formula  functional  remark  result
amorphous Se$_{0.57}$Ge$_{0.39}$Ga$_{0.04}$  ML-r²SCAN+D3  a learned potential made the glass  predicted electronic gap not counting tail states 1.6 eV
amorphous Si76La19Ta5 oxide  ML-r²SCAN  a learned potential made the glass  predicted bandgap with tail states 4.4 eV
amorphous titanium silicon tantalum oxynitride (Ti$_{0.48}$Si$_{0.31}$Ta$_{0.21}$O$_{1.234}$N$_{0.581}$)  ML-HSE  a learned potential made the glass  predicted bandgap with tail states 3.0 eV
amorphous S$_{0.65}$Sb$_{0.18}$Si$_{0.1}$Te$_{0.07}$  ML-r²SCAN+D3  a learned potential made the glass  predicted electronic gap not counting tail states 1.7 eV
amorphous silicon strontium oxynitride (Si$_{0.92}$Sr$_{0.08}$O$_{1.493}$N$_{0.284}$)  ML-HSE  a learned potential made the glass  predicted bandgap with tail states 4.7 eV
amorphous Se$_{0.53}$As$_{0.33}$Ga$_{0.14}$  ML-r²SCAN+D3  a learned potential made the glass  predicted electronic gap not counting tail states 1.6 eV
amorphous Mg50Ta22Si18Al10 oxide  ML-HSE  a learned potential made the glass  predicted bandgap with tail states 5.2 eV
amorphous Sb-Ga (30 at.% Ga, balance Sb)  ML-r²SCAN+D3  a learned potential made the glass  predicted electronic gap not counting tail states 1.2 eV
amorphous Si$_{0.86}$Mg$_{0.14}$O$_{1.86}$  ML-r²SCAN  a learned potential made the glass  predicted bandgap with tail states 4.7 eV
amorphous tantalum silicon oxynitride (Ta$_{0.52}$Si$_{0.48}$O$_{1.401}$N$_{0.572}$)  ML-HSE  a learned potential made the glass  predicted bandgap with tail states 3.3 eV
amorphous Si$_{0.58}$Al$_{0.34}$Y$_{0.08}$O$_{1.79}$  ML-r²SCAN  a learned potential made the glass  predicted bandgap with tail states 4.6 eV
amorphous Al$_{0.58}$Ge$_{0.3}$Sc$_{0.12}$O$_{1.65}$  ML-HSE  a learned potential made the glass  predicted bandgap with tail states 5.0 eV
amorphous Ge15Si12Sb8Ga46Se19  ML-r²SCAN+D3  a learned potential made the glass  predicted electronic gap not counting tail states 1.5 eV
amorphous silicon magnesium oxynitride (Si$_{0.82}$Mg$_{0.18}$O$_{1.661}$N$_{0.106}$)  ML-HSE  a learned potential made the glass  predicted bandgap with tail states 5.1 eV
amorphous P63Sr32Ti5 oxide  ML-HSE  a learned potential made the glass  predicted bandgap with tail states 4.7 eV
amorphous Si$_{0.6}$Sr$_{0.26}$Ti$_{0.14}$O$_{1.74}$  ML-r²SCAN  a learned potential made the glass  predicted bandgap with tail states 3.4 eV
amorphous Ge27Si15As8Se50  ML-HSE  a learned potential made the glass  predicted electronic gap not counting tail states 2.1 eV
amorphous Ge6Si22Se72  ML-r²SCAN+D3  a learned potential made the glass  predicted electronic gap not counting tail states 2.1 eV
amorphous silicon yttrium aluminum oxynitride (Si$_{0.41}$Y$_{0.31}$Al$_{0.28}$O$_{1.137}$N$_{0.379}$)  ML-HSE  a learned potential made the glass  predicted bandgap with tail states 4.5 eV
amorphous Ge30S56Se14  ML-r²SCAN+D3  a learned potential made the glass  predicted electronic gap not counting tail states 2.2 eV
amorphous silicon aluminum yttrium titanium oxynitride (Si$_{0.39}$Al$_{0.38}$Y$_{0.17}$Ti$_{0.06}$O$_{1.05}$N$_{0.45}$)  ML-r²SCAN  a learned potential made the glass  predicted bandgap with tail states 2.6 eV
amorphous silicon yttrium tantalum oxynitride (Si$_{0.55}$Y$_{0.28}$Ta$_{0.17}$O$_{1.538}$N$_{0.271}$)  ML-r²SCAN  a learned potential made the glass  predicted bandgap with tail states 3.3 eV
amorphous La77Al23 oxide  ML-HSE  a learned potential made the glass  predicted bandgap with tail states 4.9 eV
amorphous Se-As (10 at.% As, balance Se)  ML-HSE  a learned potential made the glass  predicted electronic gap not counting tail states 2.2 eV
amorphous Sb$_{0.37}$As$_{0.36}$Te$_{0.27}$  ML-r²SCAN+D3  a learned potential made the glass  predicted electronic gap not counting tail states 1.0 eV
amorphous Te$_{0.56}$Se$_{0.29}$Sb$_{0.15}$  ML-r²SCAN+D3  a learned potential made the glass  predicted electronic gap not counting tail states 0.9 eV
amorphous Al$_{0.65}$Mg$_{0.35}$O$_{1.33}$  ML-HSE  a learned potential made the glass  predicted bandgap with tail states 4.9 eV
amorphous Al$_{0.53}$Sr$_{0.26}$Si$_{0.21}$O$_{1.48}$  ML-r²SCAN  a learned potential made the glass  predicted bandgap with tail states 4.1 eV
melt-quenched amorphous Ge0.61Al0.39O1.16N0.43  ML-HSE  a learned potential made the glass  predicted bandgap with tail states 3.8 eV
amorphous Ti$_{0.43}$La$_{0.36}$Si$_{0.15}$Ta$_{0.06}$O$_{1.85}$  ML-HSE  a learned potential made the glass  predicted bandgap with tail states 4.6 eV
amorphous Si$_{0.59}$La$_{0.27}$Al$_{0.14}$O$_{1.79}$  ML-r²SCAN  a learned potential made the glass  predicted bandgap with tail states 4.5 eV
amorphous Sc$_{0.6}$Al$_{0.34}$Si$_{0.06}$O$_{1.53}$  ML-r²SCAN  a learned potential made the glass  predicted bandgap with tail states 4.1 eV